Within ML-r²SCAN+U and HSE06, V2Si3As4O21 [P-1] is found to have an electronic permittivity of 3.0.
Ac3NbO7 [P-1] was studied in ML-HSE06, where its electronic permittivity equals 4.2.
Cs2NaHfOF5 [I4mm] was studied in ML-r²SCAN, where its electronic permittivity by r2SCAN equals 2.4.
Within ML-HSE06, Pb6Zn7F26 [C2/m] is found to have an electronic permittivity of 2.8.